At the ML-r²SCAN + spin-orbit coupling level, KRhCdH6 (P312) shows a conduction spin splitting coefficient α of 0.2456 eV Å. At the ML-r²SCAN + spin-orbit coupling level, LiReF6 (R-3) shows a conduction spin splitting coefficient α of 0.0002 eV Å. According to ML-r²SCAN + spin-orbit coupling, triclinic Ga$_{4}$Sn$_{3}$O$_{12}$ (#2) has a conduction spin splitting coefficient α of 0.0000 eV Å. According to ML-r²SCAN + spin-orbit coupling, Li4S3 (P21/c) has a conduction spin splitting coefficient α of 0.0000 eV Å.